In place of calculations or measurements, all entries below give a machine-learned model's estimate of what the named method would yield. Some random noise has been added.

Q: What is the ML-HSE06 trap binding energy (last interstitial only, all species neutral, positive if trapped) for one O atom in an interstitial position attached to the ZnV complex in Si? A: 2.56 eV.
Going by ML-HSE06, the neutral complex binding energy for Cu on the Si sublattice and Zn substituting for Ge on neighbouring sites in SiGe, ordered as zinc blende (the real alloy is random) should be about 1.13 eV.
The ML-HSE06 prediction for the pair dissociation energy (energy needed to split the neutral pair into isolated neutral defects) of the 1NN complex of the Fe-on-Ge substitution with the Sn-on-Si substitution in SiGe is 0.2 eV.
The short answer is that the ML-HSE06 sequential binding energy (energy with which the preformed neutral cluster holds one further neutral interstitial) for an extra Na atom between lattice sites bound to the CV cluster in silicon is about 3.1 eV.
